InCuAg4Cl6 (P3121) by ML-r2SCAN+rVV10 -> bulk modulus 35 GPa
HfTi4Os2O2 (P4/mmm) by ML-r2SCAN -> bulk modulus 222 GPa
CaMgPd2Zr2 (P-3m1) by ML-r2SCAN -> bulk modulus 76 GPa
BiLaO3 (Pmc21) by ML-r2SCAN -> bulk modulus 63 GPa
Zr8ZnSn2 (C2/m) by ML-r2SCAN -> bulk modulus 101 GPa
Cd2Sn2AsP3 (P4/n) by ML-r2SCAN -> bulk modulus 59 GPa
CaBe2Ga2N4 (P4/m) by ML-r2SCAN -> bulk modulus 160 GPa
Ra3SrZn8P8 (P-3m1) by ML-r2SCAN -> bulk modulus 62 GPa
Rb3Ba3ScBi3Sb (P4mm) by ML-r2SCAN -> bulk modulus 18 GPa
In3Cu4Ag6Au2 (Immm) by ML-r2SCAN -> bulk modulus 109 GPa
K2LiP (P63/mmc) by ML-r2SCAN+rVV10 -> bulk modulus 19 GPa
Mn8NbFe2Br16F8 (P-1) by ML-r2SCAN+U -> bulk modulus 23 GPa
Sr5Ir4As4Au2F4 (I4/mmm) by ML-r2SCAN -> bulk modulus 90 GPa
Ni4Hf5S (I4/mmm) by ML-r2SCAN -> bulk modulus 140 GPa
Co3HfF10 (Cmcm) by ML-r2SCAN -> bulk modulus 94 GPa
Fe2MoO6 (P21/c) by ML-r2SCAN+U -> bulk modulus 113 GPa
Y4CoFe8 (Cmmm) by ML-r2SCAN -> bulk modulus 94 GPa
AcIr2In2 (P4/nmm) by ML-r2SCAN -> bulk modulus 120 GPa
Te4RhIrLi2 (P2/m) by ML-r2SCAN -> bulk modulus 58 GPa
GaFe3B2 (P6/mmm) by ML-r2SCAN -> bulk modulus 179 GPa
Zn8Zr9Au5Al4 (P-43m) by ML-r2SCAN -> bulk modulus 124 GPa
Ba2AgC (Pbam) by ML-r2SCAN -> bulk modulus 23 GPa
Nd2NpS5 (Pnma) by ML-r2SCAN -> bulk modulus 78 GPa
Ca2In2SiO6(OH)2 (I-42m) by ML-r2SCAN -> bulk modulus 113 GPa